tetragonal TiAlN2 (001) [rock salt (100)]/B2 TiRe (100) junction; ML-r²SCAN+rVV10 (remark: this method failed a lab check); interface separation energy 5.37 J/m2
Nb4O5N3 [Pmm2], (014) slab; ML-DFT (r2SCAN); work function 4.47 eV
Zn2Li6Sr3Na4O10 [P-1]; ML-r²SCAN+U; elastic shear modulus 49 GPa
Al2CuLiS4 [I-4], temperature: 300; ML-r²SCAN+rVV10; isotopically pure average lattice thermal conductivity at 300 K (r2SCAN, BTE) 8.9 W m⁻¹ K⁻¹
TiRhAsO6 [P-31c]; ML-r²SCAN+U; elastic shear modulus 112 GPa
SiO2/HfO2 (amorphous, oxide dipole layer with Ho/Tl = 50/50); ML-DFT (r2SCAN) (remark: a learned potential made the glass; this method failed a lab check; the HfO2 is largely crystalline); threshold voltage shift -0.776 V
ZnTe/Hg0.0625Zn0.375Mg0.5625Se0.8125Te0.1875 heterostructure, pseudomorphic on ZnTe(110); ML-HSE06 + spin-orbit coupling (remark: this method failed a lab check); E_c(Hg0.0625Zn0.375Mg0.5625Se0.8125Te0.1875) - E_c(ZnTe) -0.79 eV
a-S18Se53Ta22Te7; ML-DFT (r2SCAN) (remark: a learned potential made the glass); DC dielectric constant 14.9
amorphous B16C15Co69 alloy; ML-DFT (r2SCAN) (remark: a learned potential made the glass; the modulus is about 15% above a fully relaxed glass's); Young's modulus E 190 GPa
NbFe3Ca3Si2S14 [P321]; ML-r²SCAN+U; direction-averaged coefficient of linear thermal expansion (CLTE) at 300 K 13.6 ppm/K
NiHoB4 [I4/mmm], (001) slab; ML-DFT (r2SCAN); surface energy per unit area 2.55 J/m2
Zr0.6Al0.4O1.8 gate dielectric on Ga2AsSb; ML-r²SCAN with hybrid band edges (remark: a learned potential made the glass; this method failed a lab check); electron barrier height 2.30 eV
cubic MgTe2 (100)/tetragonal InGaAs2 (100) [zincblende (110)] heterojunction; ML-r²SCAN+rVV10 with HSE06 band edges; E_v(MgTe2) - E_v(InGaAs2) -0.40 eV
cubic LaH2 (111)/orthorhombic BaPd (010) junction; ML-r²SCAN+rVV10 (remark: this method failed a lab check); interface separation energy 0.63 J/m2
Cu2Mg3Se5 [I-4m2]; ML-r²SCAN+rVV10; predicted band gap 0.00 eV
hexagonal GaN (11-20)/hexagonal WS2 (0001) junction; ML-r²SCAN+rVV10 (remark: this method failed a lab check); interface separation energy 0.41 J/m2
Ta2YGe2 [I4/mmm], (001) slab; ML-DFT (r2SCAN); r²SCAN adsorption energy of COOH -2.28 eV
a-As64Te36; ML-r²SCAN+D3 (remark: a learned potential made the glass); energy of formation per atom 0.12 eV per atom
hexagonal MnAs (10-10) on TiO2 (100) (P42/mnm); ML-r²SCAN+rVV10 with HSE06 band edges (remark: this method failed a lab check); n-SBH 0.50 eV
NiCoCrO4 [Imma]; ML-r²SCAN+U (remark: without LO-TO splitting); highest Γ-point phonon frequency 682 cm⁻¹
Mg3BaO4 [P21/c], at 300 K; ML-DFT (r2SCAN); isotopically pure lattice thermal conductivity 2.97 W m⁻¹ K⁻¹
Au [Fm-3m], dilute Co solute; ML-DFT (r2SCAN); E_sol relative to the pure solute element 0.64 eV
crystalline CrIr on amorphous Al2O3 with 7 O/nm² between them; ML-DFT (r2SCAN) (remark: a learned potential made the glass); W_sep (unrelaxed) 1.63 J/m2
InAu2Ag3 [R32]; ML-r²SCAN, from the Fermi surface; directionally averaged Drude plasma energy 7.43 eV